A Cu atom occupying a Ga lattice site (Cu_Ga) in Ga3AlN4 (Cm) was studied in an ML model of the study of a defect (r²SCAN, against HSE06's band edges) (remark: further charges may be stable), where its defect's formation energy in mid-gap, under the growth that favours it equals 3.82 eV.
P-1 In4Sn3O12(001) on I-42d CuGaS2(110) was studied in ML-r²SCAN+rVV10 with HSE06 band edges, where its valence offset (film less substrate) equals -2.30 eV.
Within ML-r²SCAN+rVV10, Ge2SbP3Se14 (I-4m2) is found to have an electron effective mass of 0.75 electron masses.
Within ML-r²SCAN with HSE06 band edges, GaCu on a gallium nitride (0001) substrate (remark: this method failed a lab check) is found to have an electron barrier of 1.17 eV.
a K2NaMoO3F3(11-20) slab (R3) was studied in ML-r²SCAN+rVV10, where its surface energy equals 0.53 J/m².
Mg4CdSe5 (P63mc) was studied in ML-r²SCAN+rVV10, where its formation energy equals -1.30 eV per atom.
NiCl2 (P-3m1) (at 300 K) was studied in ML-r²SCAN+rVV10, where its isotopically pure lattice thermal conductivity equals 11.4 W/(m K).
Within ML-DFT (r2SCAN), Rb3As2Te (C2/m) is found to have a formation energy of -0.79 eV per atom.
Pd in hcp Co at 600 K was studied in ML-DFT (r2SCAN), where its free energy of segregation to grain boundaries equals -0.26 eV.
Within ML-DFT (r2SCAN), Fe-Co-B-P glass (31 at.% Co, 19 at.% B and 6 at.% P, balance Fe) (remark: a learned potential made the glass; the modulus is about 15% above a fully relaxed glass's) is found to have a Young's modulus of 176 GPa.
Within ML-HSE06 + SOC, the ZnCdSe (56.25% Zn)/MgSSe (68.75% Se) heterojunction, (001) orientation, at the in-plane lattice constant of Zn0.625Cd0.375Se (remark: this method failed a lab check) is found to have an electron barrier from the first layer into the second of 0.91 eV.
Within an ML model of the study of a defect (r²SCAN+rVV10, against HSE06's band edges), interstitial H in K3Na2In4I9 (Immm) (remark: further charges may be stable) is found to have a defect's formation energy in mid-gap, under the growth that favours it of 1.58 eV.
Within ML-r²SCAN with HSE06 band edges, Al on Be's site in BeS (F-43m) (in the growth that favours it most) (remark: further charges may be stable) is found to have a formation energy with Fermi level in mid gap of 0.03 eV.
Cs4P3Se4 (P-1) was studied in ML-DFT (r2SCAN) (remark: without LO-TO splitting), where its highest zone-center phonon equals 518 cm⁻¹.
the CaMg2Sb2(0001)/rhombohedral barium titanate (11-20) interface, lattice match 2 was studied in ML-r²SCAN+rVV10 with HSE06 band edges, where its valence offset (film less substrate) equals 3.57 eV.
the sodium tantalate/Ba0.5Pb0.5TiO3 heterojunction, (001) orientation, at the in-plane lattice constant of CaHfO3 was studied in an ML model of a dielectric-dependent hybrid + SOC (remark: this method failed a lab check), where its electron barrier from the first layer into the second equals -0.58 eV.
Within ML-hybrid DFT (HSE06), BaPd2S3 (P41212) is found to have a predicted band gap of 1.92 eV.
SNi2Ir (Cmmm) was studied in ML-DFT (r2SCAN), where its bulk modulus equals 170 GPa.
a CsNpV2O8(11-2) slab (C2/m) (from the bulk band edges) was studied in ML-DFT (r2SCAN), where its ionization energy equals 6.53 eV.
a Ca2Cr4Cd18Se23O3(131) slab (C2/m) was studied in ML-r²SCAN+rVV10, where its ionization energy equals 5.19 eV.
Ca2NbAl3O8 (Cm) was studied in ML-PBEsol+U (remark: without LO-TO splitting), where its highest zone-center phonon equals 823 cm⁻¹.
Co(0001) on HfO2(110) (polar orthorhombic hafnia structure) was studied in ML-r²SCAN+rVV10 with HSE06 band edges, where its electron barrier equals 2.76 eV.
Within ML-DFT (r2SCAN), a SrAg9Zn3(001) slab (C2/m) is found to have a work function of 3.74 eV.
LaAl9Sn2Ru12 (R-3m) was studied in ML-DFT (r2SCAN), where its phonon-limited resistivity at 300 K equals 24.1 μΩ cm.